At the ML-DFT-r2SCAN level, Mo$_{3}$ZrMgO$_{12}$ in #33 shows a vibrational free energy (50 K) of 71.3 meV/atom.
According to ML-r²SCAN+rVV10, FeV$_{2}$O$_{10}$ in #82 has a vibrational free energy (600 K) of -56 meV/atom.
At the ML-DFT-r2SCAN level, Al$_{2}$AgLa in #62 shows a lowest plasma frequency of 1.10 eV.
At the ML-DFT-r2SCAN level, Sn$_{5}$Mg$_{3}$ in #65 shows a daylight through a 10 nm film of 14.7 %.
At the ML-DFT-r2SCAN level, MnNbIrPd10Pt11Rh4 in P4mm (remark: probably metallic, and in good metals electrons carry most of the heat) shows a minimum lattice thermal conductivity of 0.85 W/(m K).
At the ML-DFT-r2SCAN level, In$_{7}$Te$_{3}$As$_{2}$P$_{7}$ in #167 shows a reflectance below the gap of 0.333.
At the ML-r²SCAN+rVV10 level, melt-quenched amorphous Ba$_{0.46}$Nb$_{0.2}$Hf$_{0.19}$Ta$_{0.15}$O$_{x}$ (remark: a learned potential made the glass) shows a mean coordination of the cations of 6.40.
According to ML-r²SCAN+U, Mo$_{2}$In$_{2}$O$_{7}$ in #88 has a vibrational free energy (600 K) of -64 meV/atom.
At the ML-DFT-r2SCAN level, Bi$_{2}$Ra$_{2}$O$_{2}$S$_{3}$ in #12 shows a vibrational free energy (298 K) of -31 meV/atom.
At the ML-DFT-r2SCAN level, the (0 0 1) facet of PbCaP$_{2}$O$_{7}$ in #74 shows a tensile surface stress averaged over directions of 0.79 N/m.
According to ML-DFT-r2SCAN, CdAg$_{2}$CSe$_{2}$S$_{2}$ in #5 (at 300 K) has a median speed (heat carriers) of 1.34 km/s.
According to ML-DFT-r2SCAN, ZnPtNb in #71 has an elastic constant (C12) of 150 GPa.
According to ML-r²SCAN+rVV10, Pm-3m CsBr(110) on top of Pm-3m CsPbCl$_{3}$(100) has an interface dipole of -0.44 eV.
At the ML-DFT-r2SCAN level, Ti$_{12}$Ga$_{2}$Re$_{9}$SiNi$_{8}$ in #11 shows an interband ε2 (0.5 eV) of 52.
According to ML-r²SCAN+U, CrFeSc$_{2}$O$_{6}$ in #14 has an elastic constant (C44) of 102.7 GPa.
According to ML-DFT-r2SCAN, Ga$_{4}$Ca in #87 has an interband ε2 (3 eV) of 22.4.